{"compound": "WSi₂(110) [I4/mmm]/CaAgP(101̄0) [P6̄2m] contact", "method": "ML-r2SCAN+rVV10 with HSE06 band edges", "remark": "this method failed a lab check", "electron barrier [eV]": 0.0}
{"compound": "NbAs(001) [I4₁md]/Al₂O₃(011̄2) [R3̄c] contact", "method": "ML-r2SCAN+rVV10 with HSE06 band edges", "remark": "this method failed a lab check", "electron barrier [eV]": 3.5}
{"compound": "Pnma ZrPtGe(001) on Fm-3m CaS(100), fit 2", "method": "ML-r2SCAN+rVV10 with HSE06 band edges", "remark": "this method failed a lab check", "electron barrier [eV]": 0.9}
{"compound": "Nb(110) [Im3̄m]/PbZrO₃(001) [Pbam] contact", "method": "ML-r2SCAN+rVV10 with HSE06 band edges", "remark": "this method failed a lab check", "electron barrier [eV]": 0.4}
{"compound": "NiAs(101̄0) [P6₃/mmc]/NiBr₂(0001) [R3̄m] contact", "method": "ML-r2SCAN+rVV10 with HSE06 band edges", "remark": "this method failed a lab check", "electron barrier [eV]": 1.3}
{"compound": "TaTe₂(201̄) [C2/m]/Sr₂Si(010) [Pnma] contact", "method": "ML-r2SCAN+rVV10 with HSE06 band edges", "remark": "this method failed a lab check", "electron barrier [eV]": 0.5}
{"compound": "Ti₂O(0001) [P3̄m1]/CdF₂(111) [Fm3̄m] contact", "method": "ML-r2SCAN+rVV10 with HSE06 band edges", "remark": "this method failed a lab check", "electron barrier [eV]": 0.1}
{"compound": "LiZn(111) [Fd3̄m]/AlN(101̄0) [P6₃mc] contact", "method": "ML-r2SCAN+rVV10 with HSE06 band edges", "remark": "this method failed a lab check", "electron barrier [eV]": 2.8}
{"compound": "P4/mmm MnIr(112) on P21/m TiS3(001)", "method": "ML-r2SCAN+rVV10 with HSE06 band edges", "remark": "this method failed a lab check", "electron barrier [eV]": 0.2}
{"compound": "MoO₂(101̄) [P2₁/c]/Gd₃BiO₃(001) [C2/m] contact", "method": "ML-r2SCAN+rVV10 with HSE06 band edges", "remark": "this method failed a lab check; 4f levels left out", "electron barrier [eV]": 1.1}
{"compound": "Ta(110) [Im3̄m]/ZnSe(110) [F4̄3m] contact", "method": "ML-r2SCAN+rVV10 with HSE06 band edges", "remark": "this method failed a lab check", "electron barrier [eV]": 0.2}
{"compound": "CoB(210) [Pnma]/BN(110) [F4̄3m] contact", "method": "ML-r2SCAN+rVV10 with HSE06 band edges", "remark": "this method failed a lab check", "electron barrier [eV]": 3.1}
{"compound": "Ag(100) [Fm3̄m]/SrNb₂O₆(010) [P2₁/c] contact", "method": "ML-r2SCAN+rVV10 with HSE06 band edges", "remark": "this method failed a lab check", "electron barrier [eV]": 0.5}
{"compound": "P63/mmc AuSn(0001) on Pn-3m Cu2O(111)", "method": "ML-r2SCAN+rVV10 with HSE06 band edges", "remark": "this method failed a lab check", "electron barrier [eV]": 0.9}
{"compound": "Pd₂Si(101̄0) [P6̄2m]/CaZrO₃(010) [Pnma] contact", "method": "ML-r2SCAN+rVV10 with HSE06 band edges", "remark": "this method failed a lab check", "electron barrier [eV]": 2.0}
{"compound": "TiSi₂(010) [Cmcm]/BiTaO₄(010) [Pnna] contact", "method": "ML-r2SCAN+rVV10 with HSE06 band edges", "remark": "this method failed a lab check", "electron barrier [eV]": 1.2}
{"compound": "ZrN(100) [Fm3̄m]/PbBr₂(001) [Pnma] contact", "method": "ML-r2SCAN+rVV10 with HSE06 band edges", "remark": "this method failed a lab check", "electron barrier [eV]": 0.1}
{"compound": "P-3m1 ZrTe2(0001) on P63/mmc MoSe2(0001)", "method": "ML-r2SCAN+rVV10 with HSE06 band edges", "remark": "this method failed a lab check", "electron barrier [eV]": 1.0}
{"compound": "TaN(100) [Fm3̄m]/MgO₂H₂(0001) [P3̄m1] contact", "method": "ML-r2SCAN+rVV10 with HSE06 band edges", "remark": "this method failed a lab check", "electron barrier [eV]": 2.4}
{"compound": "AuSn(101̄1) [P6₃/mmc]/Si₂CN₄(100) [Aea2] contact", "method": "ML-r2SCAN+rVV10 with HSE06 band edges", "remark": "this method failed a lab check", "electron barrier [eV]": 3.5}
{"compound": "Pd₃Te₂(010) [Cmcm]/InSe(0001) [P6̄m2] contact", "method": "ML-r2SCAN+rVV10 with HSE06 band edges", "remark": "this method failed a lab check", "electron barrier [eV]": 0.0}
{"compound": "Fm-3m Al(100) on Fd-3m La2Zr2O7(110)", "method": "ML-r2SCAN+rVV10 with HSE06 band edges", "remark": "this method failed a lab check", "electron barrier [eV]": 1.4}
{"compound": "Mo₂GaC(0001) [P6₃/mmc]/Y₂S₃(101̄) [P2₁/m] contact", "method": "ML-r2SCAN+rVV10 with HSE06 band edges", "remark": "this method failed a lab check", "electron barrier [eV]": 0.2}
{"compound": "Sc₂C(0001) [P3̄m1]/LaYO₃(100) [Pnma] contact", "method": "ML-r2SCAN+rVV10 with HSE06 band edges", "remark": "this method failed a lab check", "electron barrier [eV]": 1.6}
{"compound": "Hf₃AlN(021) [Cmcm]/Lu₂Si₂O₇(110) [C2/m] contact", "method": "ML-r2SCAN+rVV10 with HSE06 band edges", "remark": "this method failed a lab check", "electron barrier [eV]": 1.5}
{"compound": "Al(100) [Fm3̄m]/ZnSnP₂(110) [I4̄2d] contact", "method": "ML-r2SCAN+rVV10 with HSE06 band edges", "remark": "this method failed a lab check", "electron barrier [eV]": 0.8}
{"compound": "ScGe(001) [Cmcm]/CaMg₂As₂(0001) [P3̄m1] contact", "method": "ML-r2SCAN+rVV10 with HSE06 band edges", "remark": "this method failed a lab check", "electron barrier [eV]": 0.9}
{"compound": "Cu(100) [Fm3̄m]/RbCaF₃(100) [Pm3̄m] contact", "method": "ML-r2SCAN+rVV10 with HSE06 band edges", "remark": "this method failed a lab check", "electron barrier [eV]": 3.4}
{"compound": "Zr₂InN(0001) [P6₃/mmc]/CaSb₂O₆(101̄1) [P3̄1m] contact", "method": "ML-r2SCAN+rVV10 with HSE06 band edges", "remark": "this method failed a lab check", "electron barrier [eV]": 0.4}
{"compound": "FeCo(110) [Pm3̄m]/ZnGa₂O₄(100) [Fd3̄m] contact, lattice match 2", "method": "ML-r2SCAN+rVV10 with HSE06 band edges", "remark": "this method failed a lab check", "electron barrier [eV]": 0.8}
{"compound": "P-3m1 PtSe2(0001) on Ia-3 Dy2O3(110)", "method": "ML-r2SCAN+rVV10 with HSE06 band edges", "remark": "this method failed a lab check; 4f levels left out", "electron barrier [eV]": 3.8}
{"compound": "Ta(110) [Im3̄m]/MgAl₂O₄(110) [Fd3̄m] contact", "method": "ML-r2SCAN+rVV10 with HSE06 band edges", "remark": "this method failed a lab check", "electron barrier [eV]": 2.8}